Neural-network predictions:

- (110) Cr$_4$GeS$_8$ surface (F$\bar{4}$3m, No. 216), from the bulk band edges: ML-r²SCAN CBM depth below vacuum 5.46 eV
- (010) Ca$_2$MgO$_3$ surface (Cc, No. 9), from the bulk band edges: ML-r²SCAN CBM depth below vacuum 0.28 eV
- (110) ordered Tl$_5$Br$_{0.5}$Cl$_{0.5}$O$_2$ surface (I4/mcm, No. 140), from the bulk band edges: ML-HSE06 CBM depth below vacuum 3.15 eV
- (0001) PtSiS surface (R3m, No. 160), from the bulk band edges: ML-HSE06 CBM depth below vacuum 5.00 eV
- (011) SnAl$_2$O$_5$ surface (Pnnm, No. 58), from the bulk band edges: ML-r²SCAN CBM depth below vacuum 4.37 eV
- MgMoO4 (P-1), (010) surface, from the bulk band edges: ML-r²SCAN CBM depth below vacuum 3.79 eV
- Bi4FeS7 (C2/m), (001) surface, from the bulk band edges: ML-HSE06 CBM depth below vacuum 4.02 eV
- Ba4Sc6O13 (Iba2), (100) surface, from the bulk band edges: ML-r²SCAN CBM depth below vacuum 1.65 eV
- (11$\bar{2}$) LiOH surface (P2$_1$/c, No. 14), from the bulk band edges: ML-r²SCAN CBM depth below vacuum 0.35 eV
- (110) IrCaLiH$_6$ surface (F$\bar{4}$3m, No. 216), from the bulk band edges: ML-r²SCAN CBM depth below vacuum 2.56 eV
- (001) SrSeO$_3$ surface (P2$_1$/c, No. 14), from the bulk band edges: ML-HSE06 CBM depth below vacuum 0.72 eV
- (12$\bar{2}$) InP$_{15}$ surface (P$\bar{1}$, No. 2), from the bulk band edges: ML-HSE06 CBM depth below vacuum 4.02 eV